Ru(0001)/Ca-terminated CaSnO3(010) stack; ML-r²SCAN+rVV10 with HSE06 band edges; n-type SBH: 0.60 eV
Al3Sc(111)/Sr-terminated SrHfO3(101) stack; ML-r²SCAN+rVV10 with HSE06 band edges; n-type SBH: 1.65 eV
Rh(111) on CaTiO3(100) (orthorhombic perovskite structure); ML-r²SCAN+rVV10 with HSE06 band edges; n-type SBH: 0.44 eV
Cu3Au(111) on Si-ended La2SiO5(010) (X1 oxyorthosilicate structure); ML-r²SCAN+rVV10 with HSE06 band edges; n-type SBH: 2.47 eV
Ir(111) on HfSiO4(101) (zircon structure); ML-r²SCAN+rVV10 with HSE06 band edges; n-type SBH: 4.51 eV
NiAl(110)/SrMoO4(112) stack; ML-r²SCAN+rVV10 with HSE06 band edges; n-type SBH: 0.85 eV
Nb(110)/LaOCl(001) stack; ML-r²SCAN+rVV10 with HSE06 band edges; n-type SBH: 1.31 eV
Cu(001)/CaSnO3(001) stack; ML-r²SCAN+rVV10 with HSE06 band edges; n-type SBH: 0.78 eV
Ir(111)/BaO-terminated BaSnO3(001) stack; ML-r²SCAN+rVV10 with HSE06 band edges; n-type SBH: 0.33 eV
Ru(0001)/ZnAl2O4(001) stack; ML-r²SCAN+rVV10 with HSE06 band edges; n-type SBH: 2.68 eV
NiAl(110) on Ga2O3(0001) (corundum structure); ML-r²SCAN+rVV10 with HSE06 band edges; n-type SBH: 0.93 eV
CuZn(110)/corundum-type Al2O3(0001) stack; ML-r²SCAN+rVV10 with HSE06 band edges; n-type SBH: 5.04 eV